Estimated by a model fitted to DFT

| formula | symmetry | case | method | remark | result |
|---|---|---|---|---|---|
| o-HfO2 | Pca21 | one W atom in place of a host Hf atom and the Y-on-Hf substitution side by side | surrogate HSE06 | shallow levels aren't counted | CBM-referenced depth of ε(-5/-7) 0.19 eV |
| wurtzite ZnO | P63mc | Zn interstitial beside Nb on the Zn site | ML-HSE06 | shallow levels aren't counted | energy of the +2/+1 transition below the conduction band bottom 0.26 eV |